Surrogate-model predictions

[estimated r2SCAN+rVV10] ZrMo₂ (100) [Fd3̄m] deposited on LaPt₂ (110) [Fd3̄m]: interfacial work of separation = 3.74 J/m²
[estimated r2SCAN+rVV10] Hf₅Si₃ (101̄1) [P6₃/mcm] deposited on KDyS₂ (101̄4) [R3̄m] (remark: this method failed a lab check: work of separation): interfacial work of separation = 1.45 J/m²
[estimated r2SCAN+rVV10] Sr (101̄0) [P6₃/mmc] deposited on Y₂C (101̄4) [R3̄m]: interfacial work of separation = 0.95 J/m²
[estimated r2SCAN+rVV10] NbAs (101) [I4₁md] deposited on K₂PdCl₆ (111) [Fm3̄m] (remark: this method failed a lab check: work of separation): interfacial work of separation = 1.81 J/m²
[estimated r2SCAN+rVV10] TiSe₂ (0001) [P3̄m1] deposited on Ir₂Si (001) [Pnma]: interfacial work of separation = 1.03 J/m²
[estimated r2SCAN+rVV10] WSe₂ (0001) [P6₃/mmc] deposited on CsGeI₃ (112̄0) [R3m]: interfacial work of separation = 0.19 J/m²
[estimated r2SCAN+rVV10] Ce (001) on a ZnO (112̄0) substrate (remark: this method failed a lab check: a work of adhesion's change between two substrates): interfacial work of separation = 2.42 J/m²
[estimated r2SCAN+rVV10] Pm-3m NdZn(100) on Pm-3n W(111): interfacial work of separation = 3.93 J/m²
[estimated r2SCAN+rVV10] P4/mmm FePt(001) on Fm-3m LiBr(100) (remark: this method failed a lab check: work of separation): interfacial work of separation = 0.77 J/m²
[estimated r2SCAN+rVV10] Pm-3m PrCd(100) on C2/m NbTe2(20-1): interfacial work of separation = 1.86 J/m²
[estimated r2SCAN+rVV10] P63/mmc MnSb(10-10) on Pa-3 PdAs2(100): interfacial work of separation = 1.53 J/m²
[estimated r2SCAN+rVV10] TiAl₃ (001) [I4/mmm] deposited on Nb₃Te (111) [Pm3̄n]: interfacial work of separation = 3.33 J/m²
[estimated r2SCAN+rVV10] CuAl₂ (110) [I4/mcm] deposited on MgGeAs₂ (110) [I4̄2d] (remark: this method failed a lab check: work of separation): interfacial work of separation = 1.2 J/m²
[estimated r2SCAN+rVV10] Cr₃C₂ (100) [Pnma] deposited on TiGa₃ (001) [I4/mmm]: interfacial work of separation = 4.04 J/m²
[estimated r2SCAN+rVV10] HoTl (110) [Pm3̄m] deposited on CuRhO₂ (101̄4) [R3̄m] (remark: this method failed a lab check: work of separation): interfacial work of separation = 3.62 J/m²
[estimated r2SCAN+rVV10] LuPd (100) [Pm3̄m] deposited on CuAl (112̄) [C2/m]: interfacial work of separation = 3.02 J/m²